Estimates for ideal, clean interfaces

When RuO2(110) covered by HoHg(100) is calculated with ML-estimated r2SCAN+rVV10, the work of separation is 5.4 J/m2.
We ran ML-estimated r2SCAN+rVV10 on MnO(100) covered by CdZnTe2(001) [zincblende (100)] and found that its work of separation is 0.7 J/m2.
When HfSiS(001) covered by Mo2C(010) is calculated with ML-estimated r2SCAN+rVV10, the work of separation is 1.8 J/m2.
We ran ML-estimated r2SCAN+rVV10 on TiAlN2(110) [rock salt (100)] covered by MnPt(110) and found that its work of separation is 2 J/m2.
We ran ML-estimated r2SCAN+rVV10 on AuI(001) covered by AuSn4(010) (remark: this method failed a lab check: work of separation) and found that its work of separation is 0.2 J/m2.
When LaN(100) covered by Ir(111) is calculated with ML-estimated r2SCAN+rVV10 (remark: this method failed a lab check: work of separation), the work of separation is 2.3 J/m2.
We ran ML-estimated r2SCAN+rVV10 on B6O(10-11) covered by Co2Si(101) (remark: this method failed a lab check: work of separation) and found that its work of separation is 3.4 J/m2.
We ran ML-estimated r2SCAN+rVV10 on Mo(110) in contact with Nb2C(01−11) (remark: this method has passed no lab check, and failed one on pairs that react) and found that its work of separation is 4.5 J/m2.
When Pm-3m CoAl(100) on Pnma SrHfO3(010) is calculated with ML-estimated r2SCAN+rVV10 (remark: this method failed a lab check: work of separation), the work of separation is 3.5 J/m2.
We ran ML-estimated r2SCAN+rVV10 on RuO2(101) covered by Zn(10-10) and found that its work of separation is 1.6 J/m2.
We ran ML-estimated r2SCAN+rVV10 on Pm-3m TbMg(111) on Immm RbO(011) (remark: this method failed a lab check: work of separation) and found that its work of separation is 0.7 J/m2.
When Te2O5(10-1) covered by Ta(110) is calculated with ML-estimated r2SCAN+rVV10 (remark: this method failed a lab check: work of separation), the work of separation is 5.3 J/m2.
We ran ML-estimated r2SCAN+rVV10 on R-3c Al2O3(0001) on P-3m1 CaMg2Bi2(0001) and found that its work of separation is 2.2 J/m2.
When Dy(10-10) covered by ZrB12(100) is calculated with ML-estimated r2SCAN+rVV10, the work of separation is 4.1 J/m2.
When NdCd(110) covered by V(100) is calculated with ML-estimated r2SCAN+rVV10, the work of separation is 2.8 J/m2.
When KCuO2(010) covered by Cu3Sn(021) is calculated with ML-estimated r2SCAN+rVV10 (remark: this method failed a lab check: work of separation), the work of separation is 0.7 J/m2.